Machine-learning estimates for materials that may not exist.

PbSn0.25Ti0.75O3–Sr0.5Pb0.5ZrO3 heterointerface on KTa0.75Sb0.25O3(001) by an ML model of a dielectric-dependent hybrid+SOC (remark: this method failed a lab check) → VBO (PbSn0.25Ti0.75O3 − Sr0.5Pb0.5ZrO3) -0.1 eV